Machine-learning estimates for real and hypothetical materials:

Calculations on a vacancy on the oxygen sublattice (VO) in Pb2HfTiO6 (space group I4mm) with ML-DD-RSH-CAM (remark: further charges may be stable) yield a transition level above valence band (+1/0) of 3.54 eV.

Calculations on the rhodium interstitial (Rh_i) in calcium dihydride (space group Pnma) with ML-r²SCAN with HSE06 band edges (remark: further charges may be stable) yield a transition level above valence band (+1/0) of 2.43 eV.

With ML-r²SCAN with HSE06 band edges, we obtain for N on O's site in Ga7AlO12 (space group P-1) (remark: further charges may be stable) a transition level above valence band (+1/0) of 1.16 eV.

Calculations on a vacancy on the selenium sublattice (VSe) in BaB2Se4 (space group Cc) with ML-r²SCAN+rVV10 with HSE06 band edges (remark: further charges may be stable) yield a transition level above valence band (+1/0) of 1.60 eV.

With ML-HSE06, we obtain for a vacancy on the phosphorus sublattice (VP) in ordered In0.5Ga0.5P (space group Pna21) (remark: further charges may be stable) a transition level above valence band (+1/0) of 1.12 eV.

Calculations on terbium-site calcium (CaTb) in TbErAg2Se4 (space group Cmm2) with ML-r²SCAN with HSE06 band edges (remark: further charges may be stable; 4f levels left out) yield a transition level above valence band (+1/0) of 0.01 eV.

With ML-r²SCAN+rVV10 with HSE06 band edges, we obtain for a vacancy on the oxygen sublattice (VO) in Si2O3(CN2) (space group R32) (remark: further charges may be stable) a transition level above valence band (+1/0) of 1.47 eV.

Calculations on carbon-site nickel (NiC) in Y4C3 (space group I-43d) with ML-HSE06 (remark: further charges may be stable) yield a transition level above valence band (+1/0) of 0.23 eV.

With ML-r²SCAN with HSE06 band edges, we obtain for Nd on Cd's site in AgCd2GaS4 (space group I-42m) (remark: further charges may be stable; 4f levels left out) a transition level above valence band (+1/0) of 2.08 eV.

Calculations on antimony-site tellurium (TeSb) in YSbSe3 (space group P21/m) with ML-r²SCAN+rVV10 with HSE06 band edges (remark: further charges may be stable) yield a transition level above valence band (+1/0) of 0.58 eV.

Calculations on Li on Cd's site in Cd4SeS3 (space group R3m) with ML-r²SCAN+rVV10 with HSE06 band edges (remark: further charges may be stable) yield a transition level above valence band (+1/0) of 0.01 eV.

Calculations on aluminum-site silicon (SiAl) in Al5C3N (space group P63/mmc) with ML-r²SCAN with HSE06 band edges (remark: further charges may be stable) yield a transition level above valence band (+1/0) of 2.32 eV.

Calculations on Cl on Te's site in CoGeTe (space group Pbca) with ML-r²SCAN with HSE06 band edges (remark: further charges may be stable) yield a transition level above valence band (+1/0) of 0.58 eV.

With ML-r²SCAN with HSE06 band edges, we obtain for yttrium-site zirconium (ZrY) in Y2Hf2O5Se2 (space group I4/mmm) (remark: further charges may be stable) a transition level above valence band (+1/0) of 2.17 eV.

With ML-r²SCAN with HSE06 band edges, we obtain for oxygen-site carbon (CO) in Ba2Al2O5 (space group C2/m) (remark: further charges may be stable) a transition level above valence band (+1/0) of 2.33 eV.

Calculations on cadmium-site indium (InCd) in ordered Cd0.5Zn0.5Te (space group R3m) with ML-r²SCAN+rVV10 with HSE06 band edges (remark: further charges may be stable) yield a transition level above valence band (+1/0) of 1.66 eV.

Calculations on oxygen-site fluorine (FO) in ordered Hf0.75Zr0.25O2 (space group P1) with ML-r²SCAN with HSE06 band edges (remark: further charges may be stable) yield a transition level above valence band (+1/0) of 5.17 eV.

With ML-HSE06, we obtain for In on Cd's site in Hg2CdZnS4 (space group I-42m) (remark: further charges may be stable) a transition level above valence band (+1/0) of 1.36 eV.

With ML-HSE06, we obtain for germanium-site antimony (SbGe) in K2GeSe3 (space group P-1) (remark: further charges may be stable) a transition level above valence band (+1/0) of 1.24 eV.

With ML-DD-RSH-CAM, we obtain for a vacancy on the oxygen sublattice (VO) in strontium tin oxide (space group C2/c) (remark: further charges may be stable) a transition level above valence band (+1/0) of 3.71 eV.

Calculations on a titanium-on-indium antisite (TiIn) in In4Ti3O12 (space group P1) with ML-HSE06 (remark: further charges may be stable) yield a transition level above valence band (+1/0) of 3.45 eV.

With ML-r²SCAN with HSE06 band edges, we obtain for zinc-site magnesium (MgZn) in ZnIn2SnSb4 (space group I-42m) (remark: further charges may be stable) a transition level above valence band (+1/0) of 0.01 eV.

With ML-r²SCAN+rVV10 with HSE06 band edges, we obtain for the hydrogen interstitial (H_i) in AgIn5Se8 (space group P-42m) (remark: further charges may be stable) a transition level above valence band (+1/0) of 1.14 eV.

With ML-r²SCAN with HSE06 band edges, we obtain for a vacancy on the strontium sublattice (VSr) in SrFeOSe (space group P-1) (remark: further charges may be stable) a transition level above valence band (+1/0) of 0.46 eV.

Calculations on Zr on Sc's site in Sc2W3O12 (space group Pbcn) with ML-r²SCAN with HSE06 band edges (remark: further charges may be stable) yield a transition level above valence band (+1/0) of 4.87 eV.

Calculations on oxygen-site fluorine (F_O) in vanadia (space group Pmmn) with ML-HSE06 (remark: further charges may be stable) yield a transition level above valence band (+1/0) of 2.33 eV.

With ML-DD-RSH-CAM, we obtain for aluminum-site titanium (TiAl) in ordered Ga0.5Al0.5N (space group Pmc21) (remark: further charges may be stable) a transition level above valence band (+1/0) of 3.51 eV.

Calculations on a palladium-on-sodium antisite (PdNa) in Na2Pd3Se4 (space group Fddd) with ML-HSE06 (remark: further charges may be stable) yield a transition level above valence band (+1/0) of 0.29 eV.

With ML-r²SCAN+rVV10 with HSE06 band edges, we obtain for oxygen-site carbon (CO) in GdFeO3-type erbium orthoaluminate (remark: further charges may be stable; 4f levels left out) a transition level above valence band (+1/0) of 2.95 eV.

With ML-DD-RSH-CAM, we obtain for indium-site chromium (CrIn) in AgIn2AsS2 (space group I-4m2) (remark: further charges may be stable) a transition level above valence band (+1/0) of 0.01 eV.

With ML-HSE06, we obtain for a phosphorus interstitial (P_i) in MgSnP14 (space group Pnma) (remark: further charges may be stable) a transition level above valence band (+1/0) of 0.98 eV.

Calculations on hafnium-site titanium (TiHf) in polar orthorhombic hafnium dioxide (space group Pca21) with ML-HSE06 (remark: further charges may be stable) yield a transition level above valence band (+1/0) of 0.56 eV.